Estimates from a network trained on simulations for real and hypothetical materials (not first-principles results).

[ML-DFT-r2SCAN] PdNi2ZnMn6Mg4 in R-3: Im ε_inter at ħω = 2 eV = 18
[ML-DFT-r2SCAN] Zn3Ge7 in C2/m: Im ε_inter at ħω = 2 eV = 19
[ML-DFT-r2SCAN] CoErB2 in Pnma: Im ε_inter at ħω = 2 eV = 20
[ML-DFT-r2SCAN] TaY3Si12 in P4/mmm: Im ε_inter at ħω = 2 eV = 28